{"formula": "SrZn(SO3)2", "sg": "P3m1", "xc": "ML-r2SCAN", "K0 [GPa]": 54}
{"formula": "In6Fe2Sn", "sg": "Immm", "xc": "ML-r2SCAN", "plasma frequency [eV]": 3.21}
{"formula": "(21-31) CaLa2N surface", "sg": "R3m", "xc": "ML-r2SCAN+rVV10", "E_surf [J/m²]": 0.73}
{"formula": "GaSb0.875As0.125/ZnSe0.875S0.125 interface grown on GaAs(001)", "xc": "ML-HSE06 with spin–orbit coupling", "remark": "this method failed a lab check", "VBO (GaAs0.125Sb0.875 relative to ZnS0.125Se0.875) [eV]": 1.97}
{"formula": "Ag2BeSnS4", "sg": "I-4", "case": "Mg_Be defect", "xc": "ML-HSE06", "remark": "further charges may be stable", "(+/0) charge transition level above the VBM [eV]": 0.01}
{"formula": "Ti(10-11)/single-layer HfSe2 junction", "xc": "ML-r2SCAN+rVV10 with HSE06 band edges", "remark": "this method failed a lab check", "Ec − EF at the interface [eV]": 0.30}
{"formula": "LiY2SbO6", "sg": "R3", "xc": "ML-r2SCAN", "electronic contribution to the dielectric constant": 3.67}
{"formula": "CuAgBiF6", "sg": "P-1", "xc": "ML-GW (G0W0@HSE06)", "predicted energy band gap [eV]": 4.99}
{"formula": "Al5C3N(0001)/GaP(110) stack", "xc": "ML-r2SCAN+rVV10", "remark": "this method failed a lab check", "W_sep [J/m²]": 0.46}
{"formula": "glassy Si28.4Al5.5La2.9O50.5N12.6", "xc": "an ML model of a learned potential", "density ρ [g/cm³]": 2.87}
{"formula": "AuTaZn3", "sg": "P21/m", "xc": "ML-r2SCAN", "E_f [eV/atom]": -0.08}
{"formula": "SrMgIr2Si", "sg": "P4/nmm", "xc": "ML-r2SCAN, quasi-harmonic to first order", "mean linear thermal expansion coefficient at 300 K from r2SCAN [ppm/°C]": 9.7}